A neutral Mn vacancy in MnGeSe4 in P2/m (Mn-rich) was studied in ML-r2SCAN+rVV10, where its formation energy equals 3.91 eV.

A neutral Ge vacancy defect in SrAu<sub>2</sub>GeSe<sub>4</sub> in No. 23 (Ge-rich growth conditions) was studied in ML-r2SCAN+rVV10, where its formation energy equals 2.37 eV.

Within ML-DFT-r2SCAN, a neutral Sr vacancy defect in Sr<sub>6</sub>Ag<sub>5</sub> in No. 71 (Sr-rich growth conditions) is found to have a formation energy of 1.21 eV.

A neutral Cu vacancy in Tl2CuCrTe4 in Fddd (Cu-rich) was studied in ML-r2SCAN+rVV10, where its formation energy equals 0.75 eV.

Within ML-DFT-r2SCAN, a neutral Li vacancy defect in Li<sub>4</sub>Cu<sub>9</sub>Te<sub>2</sub> in No. 147 (Li-rich growth conditions) is found to have a formation energy of 1.04 eV.

Within ML-r2SCAN+rVV10, a neutral S vacancy in LiTl3RhAu3S5 in R-3m (S-rich) is found to have a formation energy of 1.77 eV.

A neutral O vacancy defect in Ca<sub>4</sub>Fe<sub>2</sub>Ti<sub>2</sub>O<sub>11</sub> in No. 5 (O-rich growth conditions) was studied in ML-DFT-r2SCAN, where its formation energy equals 4.03 eV.

A neutral O vacancy defect in AlCr<sub>8</sub>GaO<sub>24</sub> in No. 87 (O-rich growth conditions) was studied in ML-DFT-r2SCAN, where its formation energy equals 1.98 eV.

Within ML-DFT-r2SCAN, a neutral Mn vacancy defect in Sc<sub>3</sub>Mn in No. 63 (Mn-rich growth conditions) is found to have a formation energy of 1.08 eV.

Within ML-DFT-HSE06, a neutral O vacancy defect in Si<sub>2</sub>ON<sub>2</sub> in No. 166 (O-rich growth conditions) is found to have a formation energy of 5.67 eV.

Within ML-DFT-r2SCAN, a neutral Se vacancy defect in Mg<sub>2</sub>GeSe<sub>4</sub> in No. 121 (Se-rich growth conditions) is found to have a formation energy of 2.25 eV.

Within ML-r2SCAN+U, a neutral O vacancy defect in Ca<sub>2</sub>Fe<sub>3</sub>Sb(PO<sub>4</sub>)<sub>6</sub> in No. 146 (O-rich growth conditions) is found to have a formation energy of 3.36 eV.

Within ML-DFT-r2SCAN, a neutral Sr vacancy in Sr2Ni in P-3m1 (Sr-rich) is found to have a formation energy of 1.44 eV.

A neutral N vacancy defect in LiB<sub>22</sub>N<sub>22</sub> in No. 2 (N-rich growth conditions) was studied in ML-DFT-r2SCAN, where its formation energy equals 5.50 eV.

A neutral O vacancy defect in Ga<sub>4</sub>O<sub>3</sub>(VO<sub>4</sub>)<sub>2</sub> in No. 2 (O-rich growth conditions) was studied in ML-DFT-r2SCAN, where its formation energy equals 3.67 eV.

A neutral Y vacancy in BiY4S3 in I4/mmm (Y-rich) was studied in ML-r2SCAN+rVV10, where its formation energy equals 0.79 eV.